Machine-learning estimates, not calculations

Within ML-r2SCAN+rVV10, R-3m PtTe(0001) on I41/amd NbBO4(110) (remark: this method failed a lab check: work of separation) is found to have a work of separation of 0.3 J/m^2.

Au (110) (Fm-3m) on a TaIrTe4 (001) (Pmn21) substrate was studied in ML-r2SCAN+rVV10, where its work of separation equals 1 J/m^2.

Within ML-r2SCAN+rVV10, Sc3InN (100) (Pm-3m) on an Ag (100) (Fm-3m) substrate is found to have a work of separation of 2.1 J/m^2.

W2C (010) (Pbcn) on a RuAl2 (001) (Fddd) substrate was studied in ML-r2SCAN+rVV10 (remark: this method failed a lab check: work of separation), where its work of separation equals 4.1 J/m^2.

Mg (10-10) (P63/mmc) on a La2O2Te (103) (I4/mmm) substrate was studied in ML-r2SCAN+rVV10 (remark: this method failed a lab check: work of separation), where its work of separation equals 0.8 J/m^2.

Pa-3 RuS2(100) on R-3m B6O(10-11) was studied in ML-r2SCAN+rVV10, where its work of separation equals 1.9 J/m^2.

Th (100) (Fm-3m) on a Cr5B3 (101) (I4/mcm) substrate was studied in ML-r2SCAN+rVV10, where its work of separation equals 4 J/m^2.

Y5Ge3 (0001) (P63/mcm) on a FePt (001) (P4/mmm) substrate was studied in ML-r2SCAN+rVV10, where its work of separation equals 3.7 J/m^2.